ML estimates for possibly hypothetical materials (not calculations).

crystal  symmetry  theory  hydrostatic bulk modulus [GPa]
tetragonal MnHfGeO₆  P4₂nm  ML-r2SCAN+U  234